Predictions of a model fitted to DFT for materials that may not exist (not simulated directly).

At the ML-r²SCAN level, the interface between crystalline Cu₃Ni and a-ZrO₂ (remark: a learned potential made the glass) shows an unrelaxed W_sep of 1.07 J/m^2.
According to ML-r²SCAN, Zr₆Cu₄NiRh₂ (Pm) has an electron-phonon resistivity at 300 K of 84 μΩ cm.
According to ML-r²SCAN, Sc₂Mg₂InAuNi₂ (P4̄m2) has a B_0 of 96 GPa.
According to ML-r2SCAN+rVV10, neutral Vac_V in V₂RhSe₃ (P3̄m1) (V-rich growth conditions) has an E_f of 1.72 eV.
According to ML-r2SCAN+rVV10, amorphous In10Ge6Te75Se9 (remark: a learned potential made the glass) has a formation energy of -0.03 eV/atom.
According to ML-r2SCAN with HSE06 band edges, H_O in In₃GaO₆ (Ia3̄) (remark: further charges may be stable) has a charge-state transition level (1+/0) referenced to the VBM of 2.70 eV.
According to ML-r²SCAN, HgNi₂S₃ (P2₁/c) has an E_form of -0.35 eV/atom.
According to ML-HSE06 with spin–orbit coupling, the indium phosphide/MgS₀.₅Se₀.₃₇₅Te₀.₁₂₅ heterojunction grown on MgS₀.₅Se₀.₃₇₅Te₀.₁₂₅(001) (remark: this method failed a lab check) has a barrier height for electrons going from InP to MgS₀.₅Se₀.₃₇₅Te₀.₁₂₅ of 0.84 eV.
At the ML-r2SCAN+rVV10 with HSE06 band edges level, Niᵢ in Bi₃InSn₂Se₈ (C2/m) (in the growth limit that most favours this defect) (remark: further charges may be stable) shows a formation energy ΔE_f with the Fermi level at the center of the bandgap of 0.71 eV.
According to ML-r2SCAN+rVV10, ML tin diselenide supported on osmium(0001) has an unrelaxed work of adhesion of 5.05 J/m^2.
At the ML model of a dielectric-dependent hybrid with spin–orbit coupling level, β-Al0.75In0.5Ga0.75O3/β-Al0.75In0.25GaO3 on β-Al0.75Ga1.25O3(010) (remark: this method failed a lab check) shows a barrier height for holes going from β-Al₀.₇₅In₀.₅Ga₀.₇₅O₃ to β-Al₀.₇₅In₀.₂₅GaO₃ of 0.06 eV.
According to ML-r²SCAN, Zr₂CrCu₂MoS₈ (P2/m) has an electron effective mass of 0.92 m_e.
According to ML-r²SCAN, Y2CoZn3Al4 (P-4m2) has a plasma frequency of 3.72 eV.
At the ML-r2SCAN+rVV10 with HSE06 band edges level, ML titanium trisulfide supported on palladium(111) (remark: this method failed a lab check) shows a barrier height Φ_Bn of 0.33 eV.
At the ML-r2SCAN+rVV10 level, ReBi₁₂IrO₂ (C2/m) shows a plasma frequency of 2.10 eV.
According to ML-r²SCAN, PaNiC2 (P4/nmm) has an electron-phonon resistivity at 300 K of 48 μΩ cm.
According to ML-HSE06, TlCd₆O₁₂ (I4/m) has a predicted E_g of 0.00 eV.
At the ML-LDA level, a CaRu(BO₃)₂(100) slab (P1̄) shows a surface formation energy of 0.84 J/m^2.
At the ML-HSE06 with spin–orbit coupling level, Al0.75Ga0.25As/GaP on AlAs(001) (remark: this method failed a lab check) shows a barrier height for electrons going from Al₀.₇₅Ga₀.₂₅As to GaP of -0.22 eV.
According to ML-r2SCAN+rVV10 with HSE06 band edges, neodymium monotelluride (100) (Fm3̄m) on top of gallium antimonide (100) (F4̄3m), lattice match 4 (remark: this method failed a lab check; 4f levels left out) has a barrier height Φ_Bn of 0.42 eV.
At the ML-PBEsol level, Mo₁₆N₂₁ (P6̄2m) shows a predicted E_g of 0.00 eV.
According to ML-HSE06, Mg_Ga in ZnGaON (Pca2₁) (remark: further charges may be stable) has a charge-state transition level (0/1-) referenced to the VBM of 0.56 eV.
According to ML-r2SCAN+rVV10 with HSE06 band edges, the Na₃OCl(110) (Pm3̄m)/germanium(110) (Fd3̄m) heterojunction, lattice match 2 has a barrier height for holes going from Na₃OCl to Ge of -2.15 eV.
According to ML-r²SCAN, Hf7U8TaTcGe7 (Pnma) has a Drude plasma frequency calculated with r2SCAN of 1.53 eV.